Estimates, from a fitted model

# ML-estimated average volume per atom [Å³ per atom]; ML-estimated formation enthalpy [eV/atom]; ML-estimated isotropic shear modulus [GPa]; ML-estimated Debye temperature [kelvin]
NdNiSeO6 12.09 -1.84 58 443
LiMg4(BN2)3 10.99 -1.04 53 638
MnBr7N3 29.1 -0.13 5.6 124
K2MgFeC6O6 13.95 -1.22 27.3 431
WRh1.9Ir0.1O6 10.73 -1.48 83 440
CeCd6Co12 14.75 0.02 44.5 286
SmBaCdPF4 18.16 -3.09 33.4 289
Bi2Rh0.02Pd0.98 24.5 -0.22 17.3 146
SrP3Au5 19.69 -0.35 22.2 169
LiH2P2Cu2NO10 10.73 -1.62 25.1 412
GaAgSiO4 13.71 -2.18 26.3 332
AsBC3H9F3 10.40 -0.72 4.45 231
Ag3CoTi2ClS6 19.75 -0.87 20.4 232
Li13Ge4 15.87 -0.36 24.4 423
KZrH2S2O9 12.67 -2.05 22.3 374
KCaFeF6 15.37 -3.23 21.0 350
RbGaH2S2O9 12.52 -1.72 21.4 352
Li2Y2B2O7 10.85 -3.19 49.7 534
Zr0.8Hf0.2S2 22.6 -1.76 25.3 262
Cs2HgGeTe4 39.1 -0.63 7.2 112
SrMnIrO6 13.29 -1.70 39.1 337
Fd-3m TbNb2 21.8 -0.01 22.9 174
C2SBr2NF 20.9 -0.12 4.52 148
EuSb9Mn2 26.2 -0.29 29.8 214